AlTlNi4PdPt8 (space group I-4) was studied in ML-DFT-r2SCAN, where its bulk resistivity at room temperature equals 27 μΩ·cm.
Within ML-r2SCAN, from the Fermi surface, Sc3Ni2Cu (space group P4/mmm) is found to have a mean plasma energy ħω_p of 5.7 eV.